All values below are estimates from a machine-learned model of what the named method would give, not calculations or measurements. Some random noise has been added.

We consider the Cu3Au(111)/iridium oxide (101) stack with fluorine at 9.2 atoms per nm² between the layers (remark: not checked against measurements), for which the estimated r2SCAN meta-GGA relaxed separation work (lower of the values for leaving the impurity on the film or on the substrate) is about 1.3 J/m^2.
For the arsenic-palladium pair (AsGe–PdGe) in Ge, estimated HSE06 hybrid DFT gives the E$_{bind}$ (neutral defects, positive = bound) as 1.5 eV.
According to estimated HSE06 hybrid DFT, the binding energy (positive if they attract) (between neutral defects) for the complex formed by an interstitial tantalum atom and an interstitial tantalum atom in diamond-cubic germanium equals 1.9 eV.
The binding energy of the added interstitial that estimated HSE06 hybrid DFT assigns to the manganese interstitial bound to a vacancy with four As on neighbouring lattice sites in diamond cubic Si (Fd-3m) (remark: all defects neutral) is about 1.7 eV.
Next is germanium on the Si sublattice at the interface of Au2Ga on silicon(001) (remark: an idealized interface), where estimated r2SCAN meta-GGA puts the segregation energy at 0.05 eV.
The estimated r2SCAN+rVV10 film-substrate work of separation (including relaxation, with the impurity remaining on the surface where it is more stable) for the indium(101)/titanium nitride (110) stack with 11.2 atoms/nm² of oxygen between the layers (remark: this method has passed no lab check, and failed one on pairs that react) is 1.44 J/m^2.
Question: For one platinum atom in an interstitial position placed at the triiron silicide (D03)-on-silicon(111) interface (remark: an idealized interface), what is the segregation energy in estimated r2SCAN meta-GGA? Answer: -2.7 eV.
In this work, the binding energy E_b (isolated defects minus complex) for neutral pair from neutral constituents for Bi on Si's site next to Y on Ge's site in zinc-blende SiGe (F-43m, an ordered alloy) at the estimated HSE06 hybrid DFT level is 2.6 eV.
The estimated HSE06 hybrid DFT number for the association energy (neutral defects, isolated defects minus complex) of a Na–Cu defect pair (Na_La–Cu_i) in hexagonal La2O3 is 4.56 eV.
We report the estimated HSE06 hybrid DFT binding energy Eb (positive means attraction) for neutral pair from neutral constituents for Be on Cd's site next to Mo on Cd's site in zinc-blende CdTe (F-43m) as 0.5 eV.
